ML-DFT-r2SCAN gives triclinic CaF6Ru [P-1] a Θ_D of 275 K. ML-DFT-r2SCAN predicts that orthorhombic Cd3KMoNTi4 [Cmcm] has a net magnetic moment μ of 0.000 μB/atom. ML-DFT-r2SCAN gives monoclinic CsNdO8W2 [C2/c] a phonon free energy at 298 K of 32 meV per atom. ML-DFT-HSE06 predicts that Na2AcSc2BeB8H37 [C2/c] has a predicted minimum direct band gap of 5.91 eV.